ML estimates for possibly hypothetical materials.

[ML-r2SCAN with HSE06 band edges] gallium nitride (000-1)–ZrNi2Si2 interface (remark: this method failed a lab check): electron injection barrier = 0.24 eV
[ML-r2SCAN with HSE06 band edges] In3GaP4 (P-43m), P on Ga's site (remark: further charges may be stable): (+1/0) defect level above the top of the valence band = 1.10 eV
[an ML model of the study of adsorption in HSE06+D4 (starting from r2SCAN+rVV10's structures)] (100) SnMg2GeAs4 surface (I-4): adsorption energy of sulfur from HSE06 with the D4 dispersion correction = -1.18 eV
[ML-BEEF-vdW, on RPBE's structures] MnZn3 intermetallic (I4/mmm), (105) facet: CO adsorption energy (BEEF-vdW) = -0.87 eV
[ML-r2SCAN] V3C2H (R-3m): plasma energy ħω_p (r2SCAN) = 5.07 eV
[ML-r2SCAN+rVV10] stack of two VOBr2 monolayers (remark: this method failed a lab check): work of separation W_sep = 0.235 J/m2
[ML-r2SCAN+rVV10] ReOsGaIn2 intermetallic (I4mm): formation energy per atom = 0.15 eV atom⁻¹
[ML-r2SCAN] Ba5Mg13Cu5 intermetallic (Cmcm): formation energy per atom = -0.02 eV atom⁻¹
[ML-r2SCAN] Sc in Ni at 550 K: free energy change per solute atom on segregation from the bulk to grain boundaries = -0.95 eV
[ML-r2SCAN] aluminum nitride (10-10)–dimolybdenum boride interface: specific interface energy γi = 2.94 J/m2
[ML-r2SCAN with HSE06 band edges] Sr2GeO4 (P2_1/c), In at the Ge position (In_{Ge}), under the most favorable growth conditions for the defect (remark: further charges may be stable): E_form (EF at midgap) = 0.97 eV
[ML-r2SCAN, quasi-harmonic to first order] Na5Sr6Cu7 intermetallic (P-3m1): mean linear thermal expansion coefficient at room temperature from r2SCAN = 25.5 ppm/°C
[ML-r2SCAN] calcium silicide (Ca5Si3) (I4/mcm), (001) facet: ΔE_ads(OH) at the r²SCAN level = -2.25 eV
[ML-r2SCAN with HSE06 band edges] indium gallium phosphide (InGaP2) (P-4m2), Ge at the P position (Ge_{P}) (remark: further charges may be stable): acceptor ionization energy (0/−1) = 0.30 eV
[ML-r2SCAN] manganese iridium silicide (Mn2IrSi) (F-43m), (100) facet: surface energy γ = 1.78 J/m2
[ML-RPBE] Li5Os2Ru3 intermetallic (P2_1/m), (010) facet: H adsorption energy (RPBE) = -0.50 eV
[ML-r2SCAN] Ti3W2Zn intermetallic (P4/mmm), neutral vacant Zn site (Vac_{Zn}), Zn-rich regime: formation energy = 2.20 eV
[ML-r2SCAN+rVV10] Si14H10O4N2 (Cc): effective hole mass = 1.63 mₑ
[ML-r2SCAN+U] RbK2GdTa2O8 (P-3m1), (0001) surface: surface energy γ = 0.38 J/m2
[an ML model of a learned potential] Ge15Si16Se69 glass (at.%): density = 3.43 g/cm³
[ML-r2SCAN+rVV10 with HSE06 band edges] Ge2SeS (Pmc2_1), S antisite on the Ge site (S_{Ge}), under the most favorable growth conditions for the defect (remark: further charges may be stable): E_form (EF at midgap) = 1.82 eV
[ML-r2SCAN] strontium lanthanum copper sulfide (SrLa4Cu6S10) (P-1): shear modulus of elasticity = 34.7 GPa
[ML-r2SCAN+rVV10] MgAu2·2H2O (C2/m): effective hole mass = 0.55 mₑ
[ML-r2SCAN+D4] Sn16Ra48Sb7As (Fm-3m): shear modulus of elasticity = 10.8 GPa